Values estimated by a neural network for materials that may not exist (not first-principles results)

Al36.3Hf4.9O47.6N11.2 glass | ML-r²SCAN+rVV10 (remark: a learned potential made the glass) | Young's modulus (Y): 173 GPa
Hf-Sc-Si-B-O glass (cation ratio Hf:Sc:Si:B = 64:16:16:4) | ML-r²SCAN+rVV10 (remark: a learned potential made the glass) | Young's modulus (Y): 129 GPa
amorphous Ti42Nb30Si28 oxide | ML-r²SCAN+rVV10 (remark: a learned potential made the glass) | Young's modulus (Y): 79 GPa
Au4W glass | ML-DFT (r2SCAN) (remark: a learned potential made the glass; the modulus is about 15% above a fully relaxed glass's) | Young's modulus (Y): 78 GPa